Neural-network predictions for possibly hypothetical materials

V(110)/α-cristobalite-type SiO2(111) interface by ML-r²SCAN+rVV10 with HSE06 band edges -> electron barrier 3.70 eV
La2Ni16In [No. 160] by ML-r2SCAN -> formation energy -0.14 eV per atom
Ca3Hf2TiAs6 [C2/m] by ML-r2SCAN -> plasma frequency 2.12 eV
amorphous Ga76Mo24 oxynitride with 12% N by ML-r²SCAN+rVV10 (remark: a learned potential made the glass) -> Young's modulus 92 GPa
Ba3In2O6(001)/Ge(110) by ML-r²SCAN+rVV10 (remark: this method failed a lab check) -> work of separation 0.84 J/m²
Cs2ZnSi [No. 63] by ML-r2SCAN -> formation energy -0.09 eV per atom
Bi2(CO3)3 [No. 14], oxygen monovacancy, in the growth limit that most favours this defect by ML-r²SCAN with HSE06 band edges (remark: further charges may be stable) -> formation energy with Fermi level in mid gap 1.62 eV
a-As-Te-Ge (47 at.% Te and 5 at.% Ge, balance As) by ML-r²SCAN+D3 (remark: a learned potential made the glass) -> formation energy 0.12 eV/atom